{"compound": "Zr(0001) on TiO2(101) (rutile structure)", "method": "ML-r²SCAN+rVV10", "remark": "this method failed a lab check", "ideal work of separation [J/m2]": 3.25}
{"compound": "Au(111) on GeO2(101) (rutile structure)", "method": "ML-r²SCAN+rVV10", "remark": "this method failed a lab check", "ideal work of separation [J/m2]": 0.77}
{"compound": "Ir(001)/orthorhombic perovskite-type LaInO₃(010) stack", "method": "ML-r²SCAN+rVV10", "remark": "this method failed a lab check", "ideal work of separation [J/m2]": 2.54}
{"compound": "Mo(110)/TiSi₂(111) (C49 type) stack", "method": "ML-r²SCAN+rVV10", "remark": "this method failed a lab check", "ideal work of separation [J/m2]": 4.20}